{"formula": "TaNbW6", "sg": "P4/mmm", "xc": "ML-r2SCAN meta-GGA", "elastic constant C44 [GPa]": 119.6}
{"formula": "hexagonal Ga1 Se1 Ti1 Zr1", "sg": "P-6m2", "xc": "ML-r2SCAN meta-GGA", "density [g/cm^3]": 6.43}
{"formula": "tetragonal Hf1 Mo1 N4 Rb2", "sg": "I-4", "xc": "ML-r²SCAN + SOC", "conduction band spin-splitting energy [meV]": 0.1}
{"formula": "La2Br5", "sg": "P21/m", "xc": "ML-r²SCAN+rVV10 shifted to the HSE06 gap", "coefficient of direct absorption for 589 nm light [per μm]": 6.7}
{"formula": "orthorhombic Cl1 Er1 O3 S1", "sg": "Pnma", "case": "300 K", "xc": "ML-r2SCAN meta-GGA", "phonon frequency below which 90% of the heat is carried [cm-1]": 146}
{"formula": "Zr3F4Cl2", "sg": "P3m1", "xc": "ML-r²SCAN + SOC", "conduction band spin-splitting energy [meV]": 3.5}
{"formula": "rhombohedral Mg3 O8 Sc4", "sg": "R-3m", "xc": "ML-r2SCAN meta-GGA", "optical dielectric constant (real part, 633 nm)": 0.0}
{"formula": "orthorhombic Ag7 In1 Sb2 Zn2", "sg": "Cmmm", "xc": "ML-r2SCAN meta-GGA", "CIELAB lightness": 85.5}
{"formula": "rhombohedral N1 Zn1 Zr2", "sg": "R-3m", "xc": "ML-r2SCAN meta-GGA", "lowest of the three principal unscreened plasma energies [eV]": 3.60}
{"formula": "hexagonal Cu2 O8 Tc3", "sg": "P63mc", "xc": "ML-r²SCAN+U shifted to the HSE06 gap", "nc(589 nm)": 3.10}
{"formula": "monoclinic C12 Ga3 Sc2 Si9 V12", "sg": "Pm", "xc": "ML-r2SCAN meta-GGA", "volume-normalized absorption cross section of a small nanosphere in water (700–1350 nm) [μm²/μm³]": 4.69}
{"formula": "tetragonal Al5 Pt1 Zn4", "sg": "P4/mmm", "xc": "ML-r2SCAN meta-GGA", "energy of the lowest-lying plasmon [eV]": 15.8}